A fitted model's guesses (not first-principles results)

Li₂Mg₅AsAuS₆O [P1̄], selenium at the oxygen position (Se(O)), at the chemical potential limit most favorable to the defect; ML-r2SCAN+rVV10 with HSE06 band edges (remark: further charges may be stable); E_form (EF at midgap) 1.6 eV
CuHg₂GaS₄ [I4̄], manganese at the copper position (Mn(Cu)), at the chemical potential limit most favorable to the defect; ML-r2SCAN with HSE06 band edges (remark: further charges may be stable); E_form (EF at midgap) -0.2 eV
Ca₂MgMnSe₄ [P2/m], magnesium on the selenium site (Mg(Se)), at the chemical potential limit most favorable to the defect; ML-r2SCAN+rVV10 with HSE06 band edges (remark: further charges may be stable); E_form (EF at midgap) 3.2 eV
Tb₃Y₃Sc₂S₆O₆ [Cc], scandium on the terbium site (Sc(Tb)), at the chemical potential limit most favorable to the defect; ML-r2SCAN with HSE06 band edges (remark: further charges may be stable); E_form (EF at midgap) 0.2 eV
Eu₃CdI₈ [P6₃mc], thallium at the europium position (Tl(Eu)); an ML model of the study of a defect (r2SCAN+rVV10, against HSE06's band edges, with one trapped carrier's self-interaction removed) (remark: further charges may be stable); energy of formation of the defect with the Fermi energy at the gap centre, in the growth limit that favours it 0.5 eV
GaO (gallium monoxide) [R3m], chlorine at the oxygen position (Cl(O)), at the chemical potential limit most favorable to the defect; ML-r2SCAN+rVV10 with HSE06 band edges (remark: further charges may be stable); E_form (EF at midgap) 1.0 eV
SrSi₇P₁₀ [P1], interstitial strontium (Srᵢ), at the chemical potential limit most favorable to the defect; ML-r2SCAN with HSE06 band edges (remark: further charges may be stable); E_form (EF at midgap) 2.7 eV
BaTi₅O₁₁ (barium pentatitanate) [P2₁/c], carbon interstitial (Cᵢ), at the chemical potential limit most favorable to the defect; ML-r2SCAN with HSE06 band edges (remark: further charges may be stable); E_form (EF at midgap) -0.9 eV
MgCd₂Se₂S [Cmc2₁], sodium interstitial (Naᵢ), at the chemical potential limit most favorable to the defect; ML-r2SCAN+rVV10 with HSE06 band edges (remark: further charges may be stable); E_form (EF at midgap) 0.1 eV
orthorhombic rubidium calcium fluoride, interstitial fluorine (Fᵢ), at the chemical potential limit most favorable to the defect; ML-r2SCAN with HSE06 band edges (remark: further charges may be stable); E_form (EF at midgap) -0.6 eV
Sr₃CaSe₄ [Cmmm], selenium on the strontium site (Se(Sr)), at the chemical potential limit most favorable to the defect; ML-r2SCAN+rVV10 with HSE06 band edges (remark: further charges may be stable); E_form (EF at midgap) 1.8 eV
PbBr₂ (lead(II) bromide) [Pnma], hydrogen interstitial (Hᵢ); an ML model of the study of a defect (r2SCAN+rVV10, against HSE06's band edges) (remark: further charges may be stable); energy of formation of the defect with the Fermi energy at the gap centre, in the growth limit that favours it 1.7 eV
MgZr₄O₉ [C2/m], bromine interstitial (Brᵢ); an ML model of the study of a defect (r2SCAN, against HSE06's band edges) (remark: further charges may be stable); energy of formation of the defect with the Fermi energy at the gap centre, in the growth limit that favours it 5.3 eV
BaIn₂O₄ [P2₁/m], potassium at the barium position (K(Ba)), at the chemical potential limit most favorable to the defect; ML-r2SCAN with HSE06 band edges (remark: further charges may be stable); E_form (EF at midgap) 0.5 eV
CdZn₃S₄ [I4̄2m], gallium at the sulfur position (Ga(S)); an ML model of the study of a defect (r2SCAN, against HSE06's band edges, with one trapped carrier's self-interaction removed) (remark: further charges may be stable); energy of formation of the defect with the Fermi energy at the gap centre, in the growth limit that favours it 3.0 eV
FeP₄ (iron tetraphosphide) [C2/c], hydrogen interstitial (Hᵢ); an ML model of the study of a defect (r2SCAN, against HSE06's band edges) (remark: further charges may be stable); energy of formation of the defect with the Fermi energy at the gap centre, in the growth limit that favours it 1.6 eV
BaAuScTe₂Se [Cmcm], interstitial selenium (Seᵢ), at the chemical potential limit most favorable to the defect; ML-r2SCAN+rVV10 with HSE06 band edges (remark: further charges may be stable); E_form (EF at midgap) 1.9 eV
HgMgTe2 [P-4m2], Te on Hg's site, in the growth that favours it most; ML-r2SCAN+rVV10 with HSE06 band edges (remark: further charges may be stable); E_form (EF at midgap) 1.5 eV
SrGa2O4 [P21/c], C on O's site, in the growth that favours it most; ML-r2SCAN with HSE06 band edges (remark: further charges may be stable); E_form (EF at midgap) 3.1 eV
MgB₂C₂ [Cmce], interstitial boron (Bᵢ), at the chemical potential limit most favorable to the defect; ML-r2SCAN with HSE06 band edges (remark: further charges may be stable); E_form (EF at midgap) 3.4 eV
Cu₆Zn₃Sn₃Se₄S₈ [Cm], nitrogen at the selenium position (N(Se)), at the chemical potential limit most favorable to the defect; ML-r2SCAN with HSE06 band edges (remark: further charges may be stable); E_form (EF at midgap) 2.8 eV
YTa₃N₆ [P2₁/m], gallium interstitial (Gaᵢ); an ML model of the study of a defect (r2SCAN, against HSE06's band edges) (remark: further charges may be stable); energy of formation of the defect with the Fermi energy at the gap centre, in the growth limit that favours it 1.6 eV
CsTaB2O6 [Pmn21], Ce on Ta's site, in the growth that favours it most; ML-r2SCAN with HSE06 band edges (remark: further charges may be stable); E_form (EF at midgap) 1.4 eV
Bi₂O₂Te (bismuth oxytelluride) [I4/mmm], hydrogen interstitial (Hᵢ); an ML model of the study of a defect (r2SCAN, against HSE06's band edges) (remark: further charges may be stable); energy of formation of the defect with the Fermi energy at the gap centre, in the growth limit that favours it 1.2 eV
GeO₂ (germania) [P3₁21], hafnium at the germanium position (Hf(Ge)), at the chemical potential limit most favorable to the defect; ML-r2SCAN with HSE06 band edges (remark: further charges may be stable); E_form (EF at midgap) 0.9 eV
CdSiAsP [I2₁2₁2₁], cadmium on the silicon site (Cd(Si)), at the chemical potential limit most favorable to the defect; ML-r2SCAN with HSE06 band edges (remark: further charges may be stable); E_form (EF at midgap) 1.3 eV
HgZn2Cd2Te5 [I-4m2], interstitial H; an ML model of the study of a defect (r2SCAN+rVV10, against HSE06's band edges) (remark: further charges may be stable); energy of formation of the defect with the Fermi energy at the gap centre, in the growth limit that favours it 1.8 eV
Ge₂As₂Se₅ [P3̄m1], palladium interstitial (Pdᵢ); an ML model of the study of a defect (r2SCAN+rVV10, against HSE06's band edges) (remark: further charges may be stable); energy of formation of the defect with the Fermi energy at the gap centre, in the growth limit that favours it 0.8 eV
K5AuP2 [P63/mmc], interstitial H, in the growth that favours it most; ML-r2SCAN+rVV10 with HSE06 band edges (remark: further charges may be stable); E_form (EF at midgap) 0.7 eV
SnS₂ (tin(IV) sulfide) [Fdd2], fluorine at the sulfur position (F(S)), at the chemical potential limit most favorable to the defect; ML-r2SCAN+rVV10 with HSE06 band edges (remark: further charges may be stable); E_form (EF at midgap) 0.8 eV
Ca₂Ge₃O₈ [C2/m], antimony at the germanium position (Sb(Ge)), at the chemical potential limit most favorable to the defect; ML-r2SCAN with HSE06 band edges (remark: further charges may be stable); E_form (EF at midgap) -0.2 eV
CsTmHgS3 [Cmcm], S on Tm's site, in the growth that favours it most; ML-r2SCAN+rVV10 with HSE06 band edges (remark: further charges may be stable); E_form (EF at midgap) 1.7 eV